Surrogate-model predictions for materials that may not exist.

At the ML-r2SCAN+U level, MgMn5O9F [R3, rhombohedral] (remark: without LO-TO splitting) shows a highest zone-center phonon frequency of 677 cm-1.

According to an ML model of a learned potential, Se68As23Ge9 glass has a density of 4.11 g/cm³.

According to ML-RPBE, CuGe2SiP4(110) surface [I-42m, tetragonal] has an adsorption energy of H by RPBE of -0.45 eV.

At the ML-r²SCAN level, Th48In16GaGe7 [I4_1md, tetragonal] shows a formation energy of -0.40 eV/atom.

At the ML-HSEsol level, Ca8Cr12O25(O2) [R3m, rhombohedral] shows a formation energy of -2.61 eV/atom.

According to ML-r²SCAN, Ta2Zr3Fe2 [C2/m, monoclinic] has a bulk modulus of 130 GPa.

According to ML-r2SCAN+rVV10, SnSi4O9 [C2, monoclinic] has a formation energy of -2.78 eV/atom.

According to ML-r2SCAN with HSE06's shift, amorphous Si80Mg20 oxynitride with 43% N (remark: a learned potential made the glass; this method failed a lab check) has a predicted Tauc gap of 5.25 eV.

At the ML-r2SCAN+rVV10 level, amorphous Mo79B21 oxynitride with 26% N (remark: a learned potential made the glass) shows a density of 4.89 g/cm³.

According to ML-r²SCAN, Ba in Au at 600 K has a free energy of segregation to grain boundaries of -1.63 eV.

At the ML-r2SCAN+rVV10 level, a dilute solid solution of silicon in C [P6_3/mmc, hexagonal] shows a heat of solution from its element of 4.62 eV.

At the ML-r2SCAN+rVV10 level, YbAgBi [P6_3mc, hexagonal] shows a plasma frequency of 1.46 eV.